KTi3N4 (R-3m, rhombohedral), titanium–potassium anti-site defect pair, charge: 0
functional: ML-r2SCAN
energy to exchange two nearby atoms: 3.86 eV